Crystal; Theory; Remark; Result
interface of InGaAs (In fraction 0.375) with Al₀.₃₁₂₅Ga₀.₆₈₇₅As₀.₇₅Sb₀.₂₅ on a (001) In₀.₅Ga₀.₅As substrate; ML-HSE06 + spin-orbit coupling; this method failed a lab check; hole barrier from In₀.₃₇₅Ga₀.₆₂₅As into Al₀.₃₁₂₅Ga₀.₆₈₇₅As₀.₇₅Sb₀.₂₅ -0.11 eV
interface of AlGaN (Al fraction 0.6875) with In₀.₁₈₇₅Al₀.₄₃₇₅Ga₀.₃₇₅N on a (101̄0) GaN substrate; ML-HSE06 + spin-orbit coupling; this method failed a lab check; hole barrier from Al₀.₆₈₇₅Ga₀.₃₁₂₅N into In₀.₁₈₇₅Al₀.₄₃₇₅Ga₀.₃₇₅N -0.27 eV
interface of MgSSe (Se fraction 0.4375) with InAlP (In fraction 0.6875) on a (001) InP substrate; ML-HSE06 + spin-orbit coupling; this method failed a lab check; hole barrier from MgS₀.₅₆₂₅Se₀.₄₃₇₅ into In₀.₆₈₇₅Al₀.₃₁₂₅P -1.48 eV
interface of In₀.₀₆₂₅Ga₀.₉₃₇₅As₀.₁₂₅P₀.₈₇₅ with In₀.₂₅Al₀.₂₅Ga₀.₅As₀.₉₃₇₅Sb₀.₀₆₂₅ on a (001) AlAs₀.₈₁₂₅Sb₀.₁₈₇₅ substrate; ML-HSE06 + spin-orbit coupling; this method failed a lab check; hole barrier from In₀.₀₆₂₅Ga₀.₉₃₇₅As₀.₁₂₅P₀.₈₇₅ into In₀.₂₅Al₀.₂₅Ga₀.₅As₀.₉₃₇₅Sb₀.₀₆₂₅ -0.13 eV